Neural-network predictions (not first-principles results)

[ML-r²SCAN shifted to the HSE06 gap] Cd5La3O9Cl (Cm): birefringence Δn at 589 nm = 0.033
[ML-r2SCAN meta-GGA] Sc3Ni2Ru2As4 (P-3m1): elastic tensor component C13 = 89 GPa
[ML-r²SCAN shifted to the HSE06 gap] Li2CaTiO4 (P3121): direct-transition absorption coefficient α(589 nm) = 0.0 per μm
[ML-r2SCAN meta-GGA] Au4Ag3Ru2 (C2/m): imaginary dielectric function ε2 (interband only) at 0.75 eV = 63
[ML-r2SCAN meta-GGA] Ir3NiLaCa12Sr3 (Pmm2): imaginary dielectric function ε2 (interband only) at 1.5 eV = 14.8
[ML-r2SCAN meta-GGA] Ru15Fe2Sr2 (R-3m): density of states at the Fermi level = 0.95 per eV per atom
[ML-r2SCAN meta-GGA] Pu2NiCsS4 (Cmcm): DOS spin polarization at EF = 100 %
[ML-r2SCAN meta-GGA] Zn4PdSr (Pmma): minimum unscreened plasma energy over polarizations = 3.64 eV
[ML-r2SCAN meta-GGA] ordered W0.5Mo0.5Co2 (P4/mmm): elastic tensor component C11 = 403 GPa
[ML-r2SCAN meta-GGA] SnAg2BaSe4 (I222): polaron-renormalised hole mass = 0.43 m_0
[ML-r2SCAN meta-GGA] ZnTi3As (Cmcm): sound velocity vT (shear mode) = 3.44 km s⁻¹
[ML-r2SCAN meta-GGA] MnLaN2 (I-42d): spontaneous magnetization = 0.002 T
[ML-r²SCAN+rVV10 shifted to the HSE06 gap] B7H22C7N6O2 (Pm): ideal solar cell efficiency for a 0.5 μm thick absorber with direct absorption only = 0.2 %
[ML-r²SCAN+rVV10] GaRu2P2 (I4/mmm): total DOS at the Fermi energy = 0.349 per eV per atom
[ML-HSE06 hybrid DFT] Li18As6O25 (P1): predicted band gap with SOC = 5.78 eV
[ML-r2SCAN meta-GGA] Rh5PtNi6Y4 (P4/mnc): D(EF) with spin-orbit interaction = 0.76 per eV per atom
[ML-r²SCAN+rVV10] Co2HfP2 (I4/mmm): total DOS at the Fermi energy = 0.251 per eV per atom
[ML-HSE06 hybrid DFT] ordered In0.4Al0.6N (C2), indium antisite on the nitrogen site (remark: further charges may be stable): (+1/0) charge transition level below the CBM = 0.48 eV
[ML-r2SCAN meta-GGA] In2Pd2Mg2La (R-3m): Poisson's ratio ν = 0.355
[ML-r²SCAN+rVV10 shifted to the HSE06 gap] I3Br (Cmc21): n(589 nm) = 3.24
[ML-r²SCAN+rVV10 shifted to the HSE06 gap] Ag2NpTl2Br4 (C2/m): n(589 nm) = 2.55
[ML-r2SCAN meta-GGA] La3AsTe2 (C2/c): resistivity scaling figure of merit ρλ for the best axis = 19.6 ×10⁻¹⁶ Ω m²
[ML-r2SCAN meta-GGA] RuInTeO6 (P-31c): lattice vibrational free energy at 50 K = 69.6 meV atom⁻¹
[ML-r²SCAN shifted to the HSE06 gap] MgVF5 (C2/c): direct absorption edge (α = 1 μm⁻¹) = 5.33 eV
[ML-r2SCAN meta-GGA] ordered Ta0.5Nb0.5Ir3 (Fm-3m): imaginary dielectric function ε2 (interband only) at 3 eV = 35.0
[ML-r2SCAN meta-GGA] Pt3Ga2TiTa6 (P4_2/mmc): minimum plasma energy ħω_p = 2.22 eV
[ML-HSE06, of the electrons alone, at long wavelengths] Ta2CaN4 (P2_1): double refraction = 0.278
[ML-r2SCAN meta-GGA] CaMg8In4IrAu2 (P-6m2): resistivity scaling figure of merit ρλ for the best axis = 15.6 ×10⁻¹⁶ Ω m²
[ML-r²SCAN+SOC] C8H24Cl2Au4 (P2_1/c): conduction-band spin splitting = 0.0 meV
[ML-r2SCAN meta-GGA] Pd3In (P-6m2): average volume per atom = 16.2 Å³ per atom
[ML-r²SCAN+U] SnNiV2F8 (C2/m): magnetic ordering temperature in the mean-field approximation = 121 K
[ML-r2SCAN meta-GGA] Pd4RuTa5 (P4/mmm): imaginary dielectric function ε2 (interband only) at 1.25 eV = 37.1